crystal  space group  functional  density-of-states mass md* for holes [m₀]
Rb3Sc3TeBr16  #15  ML-r²SCAN+rVV10  9.4
Rb3LuCl6  #14  ML-r²SCAN+rVV10  12.8
Rb2LiAlCd4AgP13  #2  ML-r²SCAN+rVV10  1.76
Sn2CoF6  #2  ML-r²SCAN+U  6.1
SrSn2F11  #45  ML-r²SCAN+U+rVV10  11.6
LuBi15O24  #6  ML-r2SCAN  4.7
MgCrO(PO4)  #15  ML-r²SCAN+U  10.4
NaCeBrCl4  #12  ML-r²SCAN+rVV10  6.4
MgFeF6  #2  ML-r²SCAN+U  7.4
NaCrP2S7  #5  ML-r²SCAN+rVV10  4.7
RbCeBeTe3  #63  ML-r²SCAN+rVV10  22.8
Mg2GaFe3Se8  #166  ML-r2SCAN  2.73
KTlMoS4  #11  ML-r²SCAN+rVV10  2.74
Co3(BO3)(VO4)  #8  ML-r²SCAN+U  6.3
Be(BH4)2  #102  ML-r2SCAN  4.9
CsH2I3  #15  ML-r²SCAN+rVV10  3.08
NaZnCrF6  P-31c  ML-r2SCAN  23.9
ZrBrSI  #15  ML-r²SCAN+rVV10  2.21
In4Ga2Si3S15  #201  ML-r²SCAN+rVV10  6.8
Li6FeRh2F15  #74  ML-r2SCAN  12.8
Ge10H24ClN2NaO5  #5  ML-r²SCAN+rVV10  7.3
Li2NaI3  #62  ML-r²SCAN+rVV10  3.28
S10H18  #14  ML-r²SCAN+rVV10  6.7
SrB2O4  P6122  ML-r2SCAN  6.6
RbAlSi3S8  #2  ML-r2SCAN  4.5
C16H14CdN2O6  #2  ML-r²SCAN+rVV10  9.4
Be2(NO3)3F  C2  ML-r²SCAN+rVV10  15.1
Ag2SnBr6  #14  ML-r²SCAN+rVV10  5.7
RbH3As4O12  #1  ML-r2SCAN  15.9
Cd3(SeO4)(TeO3)2  P21  ML-r²SCAN+rVV10  7.6
AlTeO4  #7  ML-r2SCAN  5.6
Zn2Cu4W4O11Cl4  C2/c  ML-r2SCAN  4.4